# Surrogate-model predictions for materials that may not exist (not first-principles results)

With ML-r2SCAN+rVV10 with HSE06 band edges, we obtain for single-layer InSe contacted by Os (0001) (remark: this method failed a lab check) a φBn of 0.74 eV. Calculations on single-layer GaTe contacted by Rh (110) with ML-r2SCAN+rVV10 with HSE06 band edges (remark: this method failed a lab check) yield a φBn of 0.86 eV. Calculations on single-layer WSSe (Se side down) contacted by Tl (10-10) with ML-r2SCAN+rVV10 with HSE06 band edges (remark: this method failed a lab check) yield a φBn of 0.59 eV. Calculations on single-layer HfS2 contacted by Ir (110) with ML-r2SCAN+rVV10 with HSE06 band edges (remark: this method failed a lab check) yield a φBn of 0.60 eV. Calculations on single-layer MoSe2 contacted by Pt3Sn (111) with ML-r2SCAN+rVV10 with HSE06 band edges (remark: this method failed a lab check) yield a φBn of 0.82 eV. With ML-r2SCAN+rVV10 with HSE06 band edges, we obtain for single-layer GeS contacted by NiAl (110) (remark: this method failed a lab check) a φBn of 1.15 eV. With ML-r2SCAN+rVV10 with HSE06 band edges, we obtain for monolayer PdS2 on AuIn2(111) (remark: this method failed a lab check) a φBn of 0.48 eV. With ML-r2SCAN+rVV10 with HSE06 band edges, we obtain for single-layer HfSe2 contacted by 1T-TaSe2 (remark: this method failed a lab check) a φBn of 0.32 eV. Calculations on single-layer BiOCl contacted by Sn (101) with ML-r2SCAN+rVV10 with HSE06 band edges (remark: this method failed a lab check) yield a φBn of -0.25 eV. Calculations on monolayer BiOCl on graphite with ML-r2SCAN+rVV10 with HSE06 band edges (remark: this method failed a lab check) yield a φBn of -0.01 eV. Calculations on monolayer HfS2 on In(101) with ML-r2SCAN+rVV10 with HSE06 band edges (remark: this method failed a lab check) yield a φBn of 0.24 eV. Calculations on single-layer BiOCl contacted by Mo (110) with ML-r2SCAN+rVV10 with HSE06 band edges (remark: this method failed a lab check) yield a φBn of -0.43 eV. With ML-r2SCAN+rVV10 with HSE06 band edges, we obtain for single-layer SnS2 contacted by CoSi2 (110) (remark: this method failed a lab check) a φBn of 0.58 eV. Calculations on monolayer PdS2 on Bi(01-12) with ML-r2SCAN+rVV10 with HSE06 band edges (remark: this method failed a lab check) yield a φBn of 0.46 eV. With ML-r2SCAN+rVV10 with HSE06 band edges, we obtain for single-layer PtSe2 contacted by VN (100) (remark: this method failed a lab check) a φBn of 0.52 eV. With ML-r2SCAN+rVV10 with HSE06 band edges, we obtain for single-layer MoSi2N4 contacted by Ta2Se (remark: this method failed a lab check) a φBn of 0.29 eV. Calculations on single-layer GaSe contacted by NbSe2 with ML-r2SCAN+rVV10 with HSE06 band edges (remark: this method failed a lab check) yield a φBn of 2.16 eV. With ML-r2SCAN+rVV10 with HSE06 band edges, we obtain for single-layer PdSe2 contacted by Ru (10-10) (remark: this method failed a lab check) a φBn of 1.16 eV. With ML-r2SCAN+rVV10 with HSE06 band edges, we obtain for single-layer MoS2 contacted by As (0001) (remark: this method failed a lab check) a φBn of 0.28 eV. With ML-r2SCAN+rVV10 with HSE06 band edges, we obtain for single-layer GeS contacted by Sb (01-12) (remark: this method failed a lab check) a φBn of 1.14 eV. Calculations on single-layer GaTe contacted by Ca2N with ML-r2SCAN+rVV10 with HSE06 band edges (remark: this method failed a lab check) yield a φBn of 0.48 eV. With ML-r2SCAN+rVV10 with HSE06 band edges, we obtain for single-layer WS2 contacted by Nb2CS2 (remark: this method failed a lab check) a φBn of 1.76 eV. Calculations on single-layer SnS2 contacted by Ag (100) with ML-r2SCAN+rVV10 with HSE06 band edges (remark: this method failed a lab check) yield a φBn of 0.15 eV. Calculations on monolayer HfS2 on Sb(01-12) with ML-r2SCAN+rVV10 with HSE06 band edges (remark: this method failed a lab check) yield a φBn of 0.25 eV. Calculations on single-layer Bi2Te3 contacted by Ta2Se with ML-r2SCAN+rVV10 with HSE06 band edges (remark: this method failed a lab check) yield a φBn of -0.73 eV. With ML-r2SCAN+rVV10 with HSE06 band edges, we obtain for single-layer MoS2 contacted by Pd (111) (remark: this method failed a lab check) a φBn of 0.93 eV. With ML-r2SCAN+rVV10 with HSE06 band edges, we obtain for single-layer Sb2Te3 contacted by Cr (110) (remark: this method failed a lab check) a φBn of -0.23 eV. Calculations on single-layer GeS contacted by Sn (100) with ML-r2SCAN+rVV10 with HSE06 band edges (remark: this method failed a lab check) yield a φBn of 1.02 eV. With ML-r2SCAN+rVV10 with HSE06 band edges, we obtain for single-layer BiOBr contacted by Au (111) (remark: this method failed a lab check) a φBn of -0.08 eV. Calculations on single-layer HfSe2 contacted by ZrTe2 with ML-r2SCAN+rVV10 with HSE06 band edges (remark: this method failed a lab check) yield a φBn of 0.31 eV. With ML-r2SCAN+rVV10 with HSE06 band edges, we obtain for single-layer WSSe (S side down) contacted by NiSi2 (111) (remark: this method failed a lab check) a φBn of 0.54 eV. With ML-r2SCAN+rVV10 with HSE06 band edges, we obtain for single-layer PdSe2 contacted by NiSi2 (110) (remark: this method failed a lab check) a φBn of 0.96 eV.